Machine-learning estimates, not calculations

Pnnm Zr2Se(100) on P21/m ZrS3(001)
functional: ML-estimated r2SCAN+rVV10
remark: this method failed a lab check: work of separation
W_sep: 1.12 J/m^2

HfTe3(001) on a Sr2TiO4(001) substrate
functional: ML-estimated r2SCAN+rVV10
remark: this method failed a lab check: work of separation
W_sep: 0.49 J/m^2

Fm-3m TiN(100) on R-3 Ba2BiSbO6(01-12)
functional: ML-estimated r2SCAN+rVV10
remark: this method failed a lab check: work of separation
W_sep: 0.9 J/m^2

TaN(10-10) [P-62m] on a Ni3Si(100) substrate
functional: ML-estimated r2SCAN+rVV10
W_sep: 4.63 J/m^2

TmTl(110) on a B6P(10-11) substrate
functional: ML-estimated r2SCAN+rVV10
remark: this method failed a lab check: work of separation
W_sep: 3 J/m^2

R-3m CsICl2(01-12) on Pnma YScO3(110)
functional: ML-estimated r2SCAN+rVV10
W_sep: 0.46 J/m^2

MgCu2(111) on a ZrH2(112) substrate
functional: ML-estimated r2SCAN+rVV10
W_sep: 2.33 J/m^2

ZrC(100) on a BAs(100) substrate
functional: ML-estimated r2SCAN+rVV10
remark: this method failed a lab check: work of separation
W_sep: 2.89 J/m^2

SrPd2(100) on a CoGe(001) substrate
functional: ML-estimated r2SCAN+rVV10
W_sep: 2.94 J/m^2

Sr(0001) on a V6Si5(011) substrate
functional: ML-estimated r2SCAN+rVV10
W_sep: 1.84 J/m^2

Nb3B2(110) on a Sm(0001) substrate
functional: ML-estimated r2SCAN+rVV10
W_sep: 3.56 J/m^2

YbIn(100) on a LaSeF(10-10) substrate
functional: ML-estimated r2SCAN+rVV10
remark: this method failed a lab check: work of separation
W_sep: 0.99 J/m^2

Fm-3m Pd(100) on P-6m2 WN(0001)
functional: ML-estimated r2SCAN+rVV10
W_sep: 5.3 J/m^2

VH2(111) on a TbMg(100) substrate
functional: ML-estimated r2SCAN+rVV10
W_sep: 2.52 J/m^2

Cr2AlC(0001) on a Li2CN2(101) substrate
functional: ML-estimated r2SCAN+rVV10
remark: this method failed a lab check: work of separation
W_sep: 0.77 J/m^2

Ca(111) on V-ended V3Si(001) (A15 structure)
functional: ML-estimated r2SCAN+rVV10
remark: this method has passed no lab check, and failed one on pairs that react
W_sep: 2.12 J/m^2

Pd(110) on a CaI2(0001) substrate
functional: ML-estimated r2SCAN+rVV10
remark: this method failed a lab check: work of separation
W_sep: 0.73 J/m^2

P-3m1 BaMg2Sb2(0001) on P21 Te2O5(100)
functional: ML-estimated r2SCAN+rVV10
W_sep: 2.46 J/m^2

TiAlN2(001) [rock salt (100)] on a Sr3Ti2O7(001) substrate
functional: ML-estimated r2SCAN+rVV10
remark: this method failed a lab check: work of separation
W_sep: 1.24 J/m^2

Nb(110)/Ca-terminated CaSnO3(010) interface
functional: ML-estimated r2SCAN+rVV10
remark: this method failed a lab check: a work of adhesion's change between two substrates
W_sep: 1.66 J/m^2

Au(100) on a Ru(10-11) substrate
functional: ML-estimated r2SCAN+rVV10
W_sep: 3.41 J/m^2

NbTe4(111) on an InSb(111)A substrate
functional: ML-estimated r2SCAN+rVV10
remark: this method failed a lab check: work of separation
W_sep: 1 J/m^2

Fm-3m PbS(100) on F-43m CdS(110)
functional: ML-estimated r2SCAN+rVV10
W_sep: 0.38 J/m^2

Mn5Ge3(10-10) on an AlInP2(112) [zincblende (110)] substrate
functional: ML-estimated r2SCAN+rVV10
remark: this method failed a lab check: work of separation
W_sep: 1.34 J/m^2